Estimates for ideal, clean interfaces

When cubic Ca (111)/CsCl-type TbZn (110) is calculated with surrogate r2SCAN+rVV10, the separation work is 1.5 J m⁻².
When rhombohedral Sr2NBr (0001)/trigonal CaCd2As2 (0001) is calculated with surrogate r2SCAN+rVV10, the separation work is 0.3 J m⁻².
When F-43m GaAs(100) on I-42d ZnSnP2(100) is calculated with surrogate r2SCAN+rVV10, the separation work is 1.7 J m⁻².
We ran surrogate r2SCAN+rVV10 on orthorhombic TiSi (001)/hexagonal Ho (0001) and found that its separation work is 3.1 J m⁻².
We ran surrogate r2SCAN+rVV10 on I4/mmm WSi2(001) on Ia-3 In2O3(100) (remark: this method failed a lab check: work of separation) and found that its separation work is 2 J m⁻².
We ran surrogate r2SCAN+rVV10 on rock-salt HgPo (110)/γ-Sr2GeSe4 (010) (remark: this method failed a lab check: work of separation) and found that its separation work is 0.7 J m⁻².
When rhombohedral YOF (0001)/orthorhombic AgCuS (001) is calculated with surrogate r2SCAN+rVV10, the separation work is 0.5 J m⁻².
When trigonal Ge2As2Te5 (0001)/vacancy-ordered double perovskite Cs2ZrCl6 (111) is calculated with surrogate r2SCAN+rVV10, the separation work is 0.2 J m⁻².
We ran surrogate r2SCAN+rVV10 on L12 NbRh3 (111)/tetragonal LaCuOS (001) (remark: this method failed a lab check: work of separation) and found that its separation work is 2.1 J m⁻².
We ran surrogate r2SCAN+rVV10 on Fm-3m PtIn2(111) on Fm-3m Na2O(111) (remark: this method failed a lab check: work of separation) and found that its separation work is 0.7 J m⁻².
When rock-salt InTe (110)/monoclinic HgCdO2 (100) is calculated with surrogate r2SCAN+rVV10 (remark: this method failed a lab check: work of separation), the separation work is 1 J m⁻².
We ran surrogate r2SCAN+rVV10 on monoclinic Nb2Se3 (10-1)/cubic NbC (100) and found that its separation work is 0.9 J m⁻².
When P213 PdGa(100) on Fm-3m TaN(100) is calculated with surrogate r2SCAN+rVV10, the separation work is 2.1 J m⁻².
When Ce (001) bonded to ReB2 (11−20) (rhenium diboride structure) is calculated with surrogate r2SCAN+rVV10 (remark: this method has passed no lab check, and failed one on pairs that react), the ideal work of separation (W_sep) is 4 J m⁻².
When Fm-3m TaN(100) on Pm-3m MgPd(110) is calculated with surrogate r2SCAN+rVV10, the separation work is 2 J m⁻².
We ran surrogate r2SCAN+rVV10 on cubic SrTiO3 (110)/orthorhombic BaTiO3 (100) and found that its separation work is 1.3 J m⁻².
When orthorhombic PtGe (001)/cubic AgCl (100) is calculated with surrogate r2SCAN+rVV10 (remark: this method failed a lab check: work of separation), the separation work is 1 J m⁻².
When Pm-3m NdB6(111) on R-3m Ba3As2O8(0001) is calculated with surrogate r2SCAN+rVV10 (remark: this method failed a lab check: work of separation), the separation work is 0.7 J m⁻².
When tetragonal CuMnAs (001)/cubic FeS2 (100) is calculated with surrogate r2SCAN+rVV10 (remark: this method failed a lab check: work of separation), the separation work is 1.9 J m⁻².
When tetragonal Mo5Si3 (101)/C15 YPt2 (111) is calculated with surrogate r2SCAN+rVV10, the separation work is 3.8 J m⁻².
We ran surrogate r2SCAN+rVV10 on P63/mmc Zr(10-10) on I-4 Ni3P(110) and found that its separation work is 3.9 J m⁻².
We ran surrogate r2SCAN+rVV10 on monoclinic Sr2Ru3O10 (100)/orthorhombic Pd7Se4 (110) and found that its separation work is 1.4 J m⁻².
We ran surrogate r2SCAN+rVV10 on hexagonal V2AlC (0001)/monoclinic MoO2 (10-1) and found that its separation work is 4.7 J m⁻².
We ran surrogate r2SCAN+rVV10 on Ca (001) bonded to ZnGa2O4 (001) (spinel structure) (remark: this method failed a lab check: a work of adhesion's change between two substrates) and found that its ideal work of separation (W_sep) is 1.8 J m⁻².
When α2-Ti3Al (0001)/trigonal SnS2 (0001) is calculated with surrogate r2SCAN+rVV10 (remark: this method failed a lab check: work of separation), the separation work is 3.2 J m⁻².
When trigonal MgBr2 (0001)/cubic Cs2TeBr6 (111) is calculated with surrogate r2SCAN+rVV10, the separation work is 0.2 J m⁻².
When bcc Cr (100)/trigonal La2O3 (01-11) is calculated with surrogate r2SCAN+rVV10 (remark: this method failed a lab check: work of separation), the separation work is 1.2 J m⁻².
When Pm-3m NbO(100) on Pm-3m TiTc(110) is calculated with surrogate r2SCAN+rVV10, the separation work is 4.2 J m⁻².
We ran surrogate r2SCAN+rVV10 on Fm-3m SnTe(100) on Fm-3m Cs2SnCl6(100) and found that its separation work is 0.2 J m⁻².
We ran surrogate r2SCAN+rVV10 on Pm-3m TiRu(111) on P63/mmc Hf(0001) and found that its separation work is 4.9 J m⁻².
We ran surrogate r2SCAN+rVV10 on α-MoB (001)/rhombohedral Ba2PCl (10-14) (remark: this method failed a lab check: work of separation) and found that its separation work is 1.5 J m⁻².
When cubic ScPtSb (110)/spinel MgSc2S4 (110) is calculated with surrogate r2SCAN+rVV10, the separation work is 0.9 J m⁻².